Machine-learning estimates, not calculations

Within ML-estimated r2SCAN+rVV10, Fd-3m C(111) on P-1 Mg2V2O7(001) is found to have a work of separation W_sep of 2.05 J m-2.
Within ML-estimated r2SCAN+rVV10, an Ir2P (110) [Fm-3m]/MoTe2 (001) [P21/m] junction is found to have a work of separation W_sep of 1.24 J m-2.
an InSe (0001) [P63/mmc]/BaTiSi3O9 (0001) [P-6c2] junction was studied in ML-estimated r2SCAN+rVV10, where its work of separation W_sep equals 0.28 J m-2.
Within ML-estimated r2SCAN+rVV10, a Mo (111) [Im-3m]/CuGaS2 (110) [I-42d] junction (remark: this method failed a lab check: work of separation) is found to have a work of separation W_sep of 2.57 J m-2.
Within ML-estimated r2SCAN+rVV10, I4/mmm TiGa3(001) on Pnma CoB(210) is found to have a work of separation W_sep of 3.43 J m-2.
Ni (111)/zircon-type HfSiO4 (101) was studied in ML-estimated r2SCAN+rVV10 (remark: this method failed a lab check: a work of adhesion's change between two substrates), where its work of separation W_sep equals 1.46 J m-2.
Within ML-estimated r2SCAN+rVV10, a Th (100) [Fm-3m]/ZrO2 (110) [Pca21] junction (remark: this method failed a lab check: work of separation) is found to have a work of separation W_sep of 1.91 J m-2.
Pd (111)/orthorhombic perovskite-type SrHfO3 (001) was studied in ML-estimated r2SCAN+rVV10 (remark: this method failed a lab check: a work of adhesion's change between two substrates), where its work of separation W_sep equals 1.41 J m-2.